Surrogate-model predictions

When orthorhombic LaRh(111)/cubic Ag(110) is calculated with ML-predicted r2SCAN+rVV10, the ideal work of separation is 1.95 J m⁻².
We ran ML-predicted r2SCAN+rVV10 on orthorhombic Pd₂B(010)/hexagonal Tl(0001) and found that its ideal work of separation is 1.85 J m⁻².
We ran ML-predicted r2SCAN+rVV10 on P63/mmc CuS(0001) on Fm-3m Na2S(110) (remark: this method failed a lab check: work of separation) and found that its ideal work of separation is 0.79 J m⁻².
When cubic Rh(110)/tetragonal La₂BiO₂(101) is calculated with ML-predicted r2SCAN+rVV10, the ideal work of separation is 2.6 J m⁻².
We ran ML-predicted r2SCAN+rVV10 on hexagonal Ta₃AlC₂(0001)/cubic HoTl(110) and found that its ideal work of separation is 3.27 J m⁻².
When hexagonal Ta₄AlC₃(0001)/rhombohedral La₄Ti₃O₁₂(0001) is calculated with ML-predicted r2SCAN+rVV10 (remark: this method failed a lab check: work of separation), the ideal work of separation is 1.68 J m⁻².
We ran ML-predicted r2SCAN+rVV10 on tetragonal PbTiO₃(210)/cubic PbS(110) and found that its ideal work of separation is 0.82 J m⁻².
We ran ML-predicted r2SCAN+rVV10 on hexagonal Tl(101̄0)/tetragonal Si₃Ge(110) [diamond structure (100)] (remark: this method failed a lab check: work of separation) and found that its ideal work of separation is 1.28 J m⁻².
We ran ML-predicted r2SCAN+rVV10 on orthorhombic CrSBr(001)/tetragonal HfO₂(101) and found that its ideal work of separation is 0.24 J m⁻².
We ran ML-predicted r2SCAN+rVV10 on hexagonal Hf(101̄0)/orthorhombic Na₂PtO₂(011) (remark: this method failed a lab check: work of separation) and found that its ideal work of separation is 2.25 J m⁻².
When Pnma Ni2Si(100) on Pm-3m SrHg(110) is calculated with ML-predicted r2SCAN+rVV10, the ideal work of separation is 2.32 J m⁻².
We ran ML-predicted r2SCAN+rVV10 on tetragonal Nb₅Se₄(100)/orthorhombic LaRh(111) and found that its ideal work of separation is 1.13 J m⁻².
When I-42m V3S(110) on Fm-3m ThP(100) is calculated with ML-predicted r2SCAN+rVV10, the ideal work of separation is 2.32 J m⁻².
We ran ML-predicted r2SCAN+rVV10 on trigonal TiTe₂(0001)/trigonal Er₂O₂Se(0001) (remark: this method failed a lab check: work of separation) and found that its ideal work of separation is 0.47 J m⁻².
We ran ML-predicted r2SCAN+rVV10 on monoclinic Pt₃Si(111̄)/SnSe(100) [Pnma] (remark: this method failed a lab check: work of separation) and found that its ideal work of separation is 1.29 J m⁻².
We ran ML-predicted r2SCAN+rVV10 on cubic Rh(100)/cubic PdCu₃(111) and found that its ideal work of separation is 4.02 J m⁻².
We ran ML-predicted r2SCAN+rVV10 on Bi(0001) bonded to Ni₂B(101) (remark: this method has passed no lab check, and failed one on pairs that react) and found that its ideal work of separation is 1.89 J m⁻².
We ran ML-predicted r2SCAN+rVV10 on cubic LaNi₂(100)/tetragonal ZnF₂(110) (remark: this method failed a lab check: work of separation) and found that its ideal work of separation is 1.73 J m⁻².
We ran ML-predicted r2SCAN+rVV10 on hexagonal Ti(101̄1)/rhombohedral B₆P(101̄1) (remark: this method failed a lab check: work of separation) and found that its ideal work of separation is 5.05 J m⁻².
We ran ML-predicted r2SCAN+rVV10 on RuAl(110) bonded to SrO-terminated SrTiO₃(001) (remark: this method failed a lab check: a work of adhesion's change between two substrates) and found that its ideal work of separation is 0.85 J m⁻².
When tetragonal Nb₅Ge₃(101)/rhombohedral B₆P(011̄2) is calculated with ML-predicted r2SCAN+rVV10 (remark: this method failed a lab check: work of separation), the ideal work of separation is 3.66 J m⁻².
When cubic Pb(111)/rhombohedral Ca₂Pt₃O₈(0001) is calculated with ML-predicted r2SCAN+rVV10 (remark: this method failed a lab check: work of separation), the ideal work of separation is 1.11 J m⁻².
When cubic CaF₂(111)/trigonal CaMg₂Sb₂(0001) is calculated with ML-predicted r2SCAN+rVV10, the ideal work of separation is 0.71 J m⁻².
When cubic LiZn(110)/cubic LaNi₂(110) is calculated with ML-predicted r2SCAN+rVV10, the ideal work of separation is 2.31 J m⁻².